Output of a DFT surrogate for materials that may not exist (not simulated directly)

With ML-DFT (r2SCAN), we obtain for Ni3MgB2 (#181) a mean linear CTE at 300 K of 9 10⁻⁶/K.
Calculations on Ca2Tl6Si12SnO31 (#7) with ML-DFT (r2SCAN) yield a mean linear CTE at 300 K of 8 10⁻⁶/K.
With ML-DFT (r2SCAN), we obtain for GaHgPSe (#160) a mean linear CTE at 300 K of 6 10⁻⁶/K.
With ML-r2SCAN+rVV10, we obtain for Cu2AlBTe4 (#122) a mean linear CTE at 300 K of 9 10⁻⁶/K.
With ML-r2SCAN+rVV10, quasi-harmonic to first order, we obtain for BiNa2Rb (#225) an average linear CTE at 300 K (r2SCAN) of 39 10⁻⁶/K.
With ML-DFT (r2SCAN), we obtain for In3ZnBa (#119) a mean linear CTE at 300 K of 19 10⁻⁶/K.
With ML-r2SCAN, quasi-harmonic to first order, we obtain for Rh3Cr13 (#123) an average linear CTE at 300 K (r2SCAN) of 11 10⁻⁶/K.
With ML-r2SCAN, quasi-harmonic to first order, we obtain for Co5Re5Ag4As6 (R3m) an average linear CTE at 300 K (r2SCAN) of 11 10⁻⁶/K.
Calculations on Mo3Ge (#223) with ML-DFT (r2SCAN) yield a mean linear CTE at 300 K of 6 10⁻⁶/K.
With ML-r2SCAN, quasi-harmonic to first order, we obtain for Cu2BaSe2 (#139) an average linear CTE at 300 K (r2SCAN) of 22 10⁻⁶/K.
Calculations on CuHf2Ca3O8 (#2) with ML-DFT (r2SCAN) yield a mean linear CTE at 300 K of 9 10⁻⁶/K.
With ML-r2SCAN, quasi-harmonic to first order, we obtain for Ga21O24As5 (#149) an average linear CTE at 300 K (r2SCAN) of 4 10⁻⁶/K.
Calculations on Ni2ZrSi2 (#60) with ML-DFT (r2SCAN) yield a mean linear CTE at 300 K of 9 10⁻⁶/K.
Calculations on In3YNd2O9 (#185) with ML-DFT (r2SCAN) yield a mean linear CTE at 300 K of 6 10⁻⁶/K.
Calculations on KCrP2S7 (C2) with ML-r2SCAN, quasi-harmonic to first order yield an average linear CTE at 300 K (r2SCAN) of 21 10⁻⁶/K.
Calculations on InMnLaS3 (#62) with ML-r2SCAN+rVV10 yield a mean linear CTE at 300 K of 14 10⁻⁶/K.
Calculations on Ta3W4C3 (P1) with ML-DFT (r2SCAN) yield a mean linear CTE at 300 K of 5 10⁻⁶/K.
Calculations on SnThO4 (#65) with ML-r2SCAN, quasi-harmonic to first order yield an average linear CTE at 300 K (r2SCAN) of 4 10⁻⁶/K.
With ML-r2SCAN, quasi-harmonic to first order, we obtain for CuLaS2 (#14) an average linear CTE at 300 K (r2SCAN) of 14 10⁻⁶/K.
Calculations on Ti13Ta3N16 (Pm-3m) with ML-r2SCAN, quasi-harmonic to first order yield an average linear CTE at 300 K (r2SCAN) of 8 10⁻⁶/K.
With ML-DFT (r2SCAN), we obtain for RuNa2SbO6 (#148) a mean linear CTE at 300 K of 11 10⁻⁶/K.
With ML-r2SCAN, quasi-harmonic to first order, we obtain for Co2WNb (#57) an average linear CTE at 300 K (r2SCAN) of 7 10⁻⁶/K.
Calculations on VHfAlO6 (#5) with ML-DFT (r2SCAN) yield a mean linear CTE at 300 K of 6 10⁻⁶/K.
Calculations on Co6MnSc2Mg3 (#107) with ML-r2SCAN, quasi-harmonic to first order yield an average linear CTE at 300 K (r2SCAN) of 14 10⁻⁶/K.